# Machine-learning estimates for real and hypothetical materials (not calculations)

With ML-r²SCAN+rVV10, we obtain for Ni5SnSb [P4/mmm, #123] a shear modulus of 56 GPa. With ML-r²SCAN with HSE06 band edges, we obtain for a platinum atom occupying a calcium lattice site in CaTiTeO6 [P312, #149] (in the growth that favours it most) (remark: further charges may be stable) a midgap formation energy of 2.18 eV. Calculations on Cs2MgTe2 [Fm-3m, #225] (at 300 K) with ML-r²SCAN+rVV10 yield a lattice thermal conductivity κl in the absence of isotopic disorder of 0.74 W m⁻¹ K⁻¹. With ML-r2SCAN, we obtain for a neutral vacant carbon site in Sc2BiC [P63/mmc, #194] (C-rich) a ΔEf of 2.41 eV. With ML-HSE06+SOC, we obtain for the In0.375Ga0.625As0.5625Sb0.4375/InxAl1−xSb (x = 0.125) heterojunction on GaSb(110) (remark: this method failed a lab check) a band offset VBM(first layer) − VBM(second layer) of 0.05 eV. With ML-r2SCAN, we obtain for MgAlSi3Bi2WO13 [P4/m] a predicted band gap Eg of 0.90 eV. Calculations on CeEu3O6 [R-3, #148] with ML-r2SCAN yield a predicted band gap Eg of 0.00 eV. With ML-r2SCAN, we obtain for the (001) surface of Ni2CaWN4 [Fddd] (from the bulk band edges) an ionization potential (IP) of 3.62 eV.